{"formula": "BiAg3Se3", "sg": "R3c", "xc": "ML-r2SCAN+rVV10", "spin-orbit-corrected cohesive energy E_coh [eV per atom]": 2.95}
{"formula": "Ru5Ga4Ge", "sg": "Pm-3n", "xc": "ML-r2SCAN meta-GGA", "spin-orbit-corrected cohesive energy E_coh [eV per atom]": 4.86}
{"formula": "KGeC2O4F", "sg": "P21/c", "xc": "ML-r2SCAN+rVV10", "spin-orbit-corrected cohesive energy E_coh [eV per atom]": 5.17}
{"formula": "Li2CuSn", "sg": "F-43m", "xc": "ML-r2SCAN meta-GGA", "spin-orbit-corrected cohesive energy E_coh [eV per atom]": 2.87}
{"formula": "Pd6Sn2Cu3ScSr9", "sg": "P3m1", "xc": "ML-r2SCAN meta-GGA", "spin-orbit-corrected cohesive energy E_coh [eV per atom]": 3.51}
{"formula": "CaRbPO4", "sg": "Cmcm", "xc": "ML-r2SCAN meta-GGA", "spin-orbit-corrected cohesive energy E_coh [eV per atom]": 5.41}
{"formula": "Ga4Sn3SbAs3", "sg": "I4", "xc": "ML-r2SCAN+rVV10", "spin-orbit-corrected cohesive energy E_coh [eV per atom]": 3.23}
{"formula": "Rb8Sb2S", "sg": "Immm", "xc": "ML-r2SCAN+rVV10", "spin-orbit-corrected cohesive energy E_coh [eV per atom]": 2.06}
{"formula": "Mn7SmLa2P3", "sg": "I-4m2", "xc": "ML-r2SCAN meta-GGA", "spin-orbit-corrected cohesive energy E_coh [eV per atom]": 4.14}
{"formula": "AuSrGe", "sg": "P21", "xc": "ML-r2SCAN meta-GGA", "spin-orbit-corrected cohesive energy E_coh [eV per atom]": 3.80}
{"formula": "IrSrRaO4", "sg": "P31m", "xc": "ML-r2SCAN meta-GGA", "spin-orbit-corrected cohesive energy E_coh [eV per atom]": 5.12}
{"formula": "WNbB", "sg": "Cmcm", "xc": "ML-r2SCAN meta-GGA", "spin-orbit-corrected cohesive energy E_coh [eV per atom]": 7.25}
{"formula": "K10MnBi2PtO4", "sg": "C2", "xc": "ML-r2SCAN+rVV10", "spin-orbit-corrected cohesive energy E_coh [eV per atom]": 2.93}
{"formula": "CoNi2Mn", "sg": "P4/mmm", "xc": "ML-r2SCAN meta-GGA", "spin-orbit-corrected cohesive energy E_coh [eV per atom]": 4.40}
{"formula": "ScRu3Sn2", "sg": "P-3m1", "xc": "ML-r2SCAN meta-GGA", "spin-orbit-corrected cohesive energy E_coh [eV per atom]": 5.23}
{"formula": "MgKICl2", "sg": "P-1", "xc": "ML-r2SCAN+rVV10", "spin-orbit-corrected cohesive energy E_coh [eV per atom]": 3.28}
{"formula": "Zn12GeSb3", "sg": "P4/mmm", "xc": "ML-r2SCAN meta-GGA", "spin-orbit-corrected cohesive energy E_coh [eV per atom]": 1.74}
{"formula": "Hf2TaLaGe2", "sg": "Immm", "xc": "ML-r2SCAN meta-GGA", "spin-orbit-corrected cohesive energy E_coh [eV per atom]": 5.79}
{"formula": "AgCu3", "sg": "Pmmm", "xc": "ML-r2SCAN meta-GGA", "spin-orbit-corrected cohesive energy E_coh [eV per atom]": 3.60}
{"formula": "Pt2Cu6Sc5MgY10", "sg": "P-31m", "xc": "ML-r2SCAN meta-GGA", "spin-orbit-corrected cohesive energy E_coh [eV per atom]": 4.35}
{"formula": "CdCaGeO4", "sg": "Imma", "xc": "ML-r2SCAN meta-GGA", "spin-orbit-corrected cohesive energy E_coh [eV per atom]": 4.70}
{"formula": "Mg5Zr7Ti7In15Ga6", "sg": "R3m", "xc": "ML-r2SCAN meta-GGA", "spin-orbit-corrected cohesive energy E_coh [eV per atom]": 3.61}
{"formula": "La4Sc2Si12Ir15", "sg": "Fmmm", "xc": "ML-r2SCAN meta-GGA", "spin-orbit-corrected cohesive energy E_coh [eV per atom]": 6.37}
{"formula": "Rb2NbGe4Br4Cl10", "sg": "P2/m", "xc": "ML-r2SCAN+rVV10", "spin-orbit-corrected cohesive energy E_coh [eV per atom]": 3.27}
{"formula": "Zn2MgSc2", "sg": "Immm", "xc": "ML-r2SCAN meta-GGA", "spin-orbit-corrected cohesive energy E_coh [eV per atom]": 2.80}
{"formula": "Si8Ni9Ag4Pt3", "sg": "Pm", "xc": "ML-r2SCAN meta-GGA", "spin-orbit-corrected cohesive energy E_coh [eV per atom]": 4.74}
{"formula": "Bi3AgO5", "sg": "P1", "xc": "ML-r2SCAN meta-GGA", "spin-orbit-corrected cohesive energy E_coh [eV per atom]": 3.42}
{"formula": "SnZnRa2O6", "sg": "Fm-3m", "xc": "ML-r2SCAN meta-GGA", "spin-orbit-corrected cohesive energy E_coh [eV per atom]": 4.36}
{"formula": "Pd3Cu3Cd2", "sg": "P2/m", "xc": "ML-r2SCAN meta-GGA", "spin-orbit-corrected cohesive energy E_coh [eV per atom]": 3.48}
{"formula": "Ga2Pd4La2P", "sg": "I4/mmm", "xc": "ML-r2SCAN meta-GGA", "spin-orbit-corrected cohesive energy E_coh [eV per atom]": 4.56}
{"formula": "Ag19Al3SrBa2", "sg": "Pnma", "xc": "ML-r2SCAN meta-GGA", "spin-orbit-corrected cohesive energy E_coh [eV per atom]": 3.09}
{"formula": "BaVPdW2", "sg": "P1", "xc": "ML-r2SCAN meta-GGA", "spin-orbit-corrected cohesive energy E_coh [eV per atom]": 5.16}